A fitted model's guesses:

At the ML-r2SCAN level, Ca2LaZn9 [Pm] shows an intraband plasma frequency of 3.55 eV.
At the ML-r2SCAN level, Nb₄InC₂Se [P6̄m2] shows a formation energy from the elements of -0.64 eV per atom.
At the ML-r2SCAN level, Ba2Na2AsP3 [C2] (remark: without LO-TO splitting) shows a maximum zone-center phonon frequency (no LO-TO splitting) of 364 cm^-1.
At the ML-HSE06 level, Sr₇MgBe₁₃As₁₄ [P3] shows a predicted Eg of 1.18 eV.
At the ML-HSE06 level, DyGaO₃ [P6₃cm] (remark: 4f levels left out) shows a predicted Eg of 4.72 eV.
At the ML-r2SCAN level, YTi7Ag8Pt4Au28 [Pm] shows an intraband plasma frequency of 2.93 eV.
At the ML-r2SCAN level, ScTa on amorphous ZrO2 with 7 O/nm² between them (remark: a learned potential made the glass; this method failed a lab check) shows an effective gate work function φm,eff of 3.53 eV.
According to ML-r²SCAN on a learned potential's paths, Vac_O migration in CdRuO₃ [I4/mcm] (path: the easiest) has an activation energy for migration of 1.45 eV.
According to ML-r²SCAN+rVV10, the (213) surface of Rh₂FeIn [I4/mmm] has a WF of 4.40 eV.
According to ML-HSE06+D3, Sb₄O₂TeSeS₂ [Cm] (remark: without LO-TO splitting) has a maximum zone-center phonon frequency (no LO-TO splitting) of 597 cm^-1.
According to ML-r2SCAN, a neutral Zr vacancy in Zr13Pt10Cu3Sn13 [P1] (Zr-rich) has an energy of formation of 1.68 eV.
At the ML-r²SCAN with HSE06 band edges level, I at the O position (IO) in Hf₃GeO₈ [I4̄2m] (remark: further charges may be stable) shows a (+/0) level relative to the valence band maximum of 4.95 eV.